Compound & Space group & Method & Predicted smallest direct gap including spin–orbit coupling (SOC) [eV] \\
\hline
Fr2Sb3 & Fmmm, No. 69 & ML-r²SCAN+rVV10 & 0.48 \\